Machine-learning estimates, not calculations

Within estimated r2SCAN+rVV10, P6222 NbGe2(0001) on P-3m1 MgBe2N2(0001) (remark: this method failed a lab check: work of separation) is found to have an ideal work of separation (W_sep) of 1.45 J/m2.